| formula | theory | remark | formation energy per atom (E_form) [eV atom⁻¹] |
|---|---|---|---|
| non-crystalline C0.54Al0.38N0.08 (ρ = 2.236 g/cm³) | ML-r2SCAN+rVV10 | a learned potential made the glass | 0.11 |